Formula, Space group, Method, Interband imaginary permittivity ε″ at 1.25 eV
intermetallic Ba3TaNi2, "Fmm2, No. 42", ML-r²SCAN, 21